cubic tantalum niobium iridium nitride (Ta$_{3}$Nb$_{10}$Ir$_{6}$N$_{5}$) (space group Pm$\bar{3}$m, #221) by ML-r2SCAN → interband ε2 (1.5 eV) 32.1